Within an ML model of a dielectric-dependent hybrid + spin-orbit coupling, LaScO$_{3}$/Pb$_{0.5}$Ca$_{0.5}$ZrO$_{3}$, strained to La$_{0.5}$Bi$_{0.5}$LuO$_{3}$ (001) (remark: this method failed a lab check) is found to have an electron barrier from the first layer into the second of -0.9 eV.

Within ML-r2SCAN on a learned potential's paths, migration of the gallium vacancy in Mg$_{3}$Ga$_{6}$As$_{8}$ (Pmm2) (ion charge: 2, path: the easiest) is found to have a migration barrier of 1.4 eV.

Within ML-r²SCAN, Yb$_{2}$RuGa$_{4}$Sn$_{2}$ (I4/mmm) is found to have a shear modulus of 34 GPa.

Within ML-r2SCAN+rVV10, BaMn$_{3}$S$_{4}$ (I$\bar{4}$2d) is found to have a hole mass of 3 m_e.

CoInAlCl6 (No. 149) was studied in ML-r²SCAN, where its electronic permittivity equals 3.5.

Within ML-HSE, a (010) slab of SrMgVF$_{6}$ (Cccm) (from the bulk band edges) is found to have an ionization potential of 4.6 eV.

Within ML-r2SCAN+rVV10, a (110) slab of Rb$_{2}$ZnGeTe$_{4}$ (C2) is found to have a surface energy of 0.2 J/m².

Within ML-r²SCAN, a (100) slab of BaLaReN$_{4}$ (P2$_{1}$/m) is found to have an ionization potential of 3.7 eV.

Within ML-RPBE, a (110) slab of ZrTi$_{2}$Co (Cmcm) is found to have an adsorption energy of OH by RPBE of -2.1 eV.

LaNiGa$_{3}$ (I$\bar{4}$m2) was studied in ML-r²SCAN, where its plasma frequency equals 4.6 eV.

Ni2In on diamond(001) was studied in ML-r2SCAN with HSE06 band edges (remark: this method failed a lab check), where its electron barrier equals 4.3 eV.

Sr$_{2}$PdSn$_{8}$ (P4/mmm) was studied in ML-DFT-LDA, where its predicted band gap equals 0.0 eV.

Within ML-HSE, LiCuMgF6 (P42nm) is found to have a predicted band gap of 3.9 eV.

Within ML-r²SCAN, CuMnGaS$_{3}$ (Cm) is found to have a formation energy of -0.8 eV per atom.

A dilute Te dopant in calcium metal (P6$_{3}$/mmc) was studied in ML-r²SCAN, where its heat of solution from its element equals -2.4 eV.

A (11$\bar{2}$0) slab of Th$_{9}$Sn$_{2}$Pb$_{9}$O$_{40}$ (P6$_{3}$mc) was studied in an ML model of the study of adsorption in HSE06+D4 (starting from r2SCAN's structures), where its adsorption energy of H by HSE06+D4 equals -2.0 eV.